Approximate values: calculated results with some random noise added.

Density functional theory with approximate PBE0 puts the E_CBM - E(−/2−) for a nearest-neighbor In_Sn–N_O pair in rutile SnO2 (remark: at or just beyond a band edge in HSE06) at about -0.30 eV.
We consider a nearest-neighbor Si_Al–Ti_Al pair in w-AlN, for which the approximate r2SCAN meta-GGA E(+/0) - E_VBM is about 3.74 eV.
The value we adopt for the approximate r2SCAN meta-GGA segregation energy from bulk Si of In in place of Ge or Si at the interface of Si0.5Ge0.5 on Si(110) (0.6×10¹⁴ per cm²) (remark: the alloy is an ordered stand-in) is -0.1 eV.
In the case of O on N's site next to interstitial H in beta-Si3N4 (P63/m) (remark: the host may rearrange around O_N–H_i(0); the host may rearrange around O_N(0)), the pairing energy for neutral pair from neutral constituents (> 0 is attractive) from approximate HSE06 hybrid DFT is about 4.01 eV.
Question: For 3C-SiC(001) with a La4Rh3 overlayer (remark: this method failed its lab check), what is the Schottky barrier to the conduction band in approximate r2SCAN with HSE06 band edges? Answer: about 1.27 eV.
If you need the Schottky barrier to the conduction band for Sb2Te(0001) on rhombohedral GeTe(11-20) (remark: this method failed a lab check: a barrier's change between two metals on one substrate), approximate r2SCAN+rVV10 with HSE06 band edges gives 0.47 eV.
Next is Mg in place of Ga or In at the interface of In0.25Ga0.75As on GaAs(001) (1.56×10¹⁴ per cm²), where approximate r2SCAN meta-GGA puts the E_seg (relative to bulk In0.25Ga0.75As) at 0.07 eV.
For the VBO (SrZr0.75Ti0.25O3 relative to PbHfO3) of the SrTi0.25Zr0.75O3–PbHfO3 heterointerface, (001) orientation, at the in-plane lattice constant of SrZr0.75Ti0.25O3, approximate dielectric-dependent hybrid with spin–orbit coupling yields about -0.98 eV.
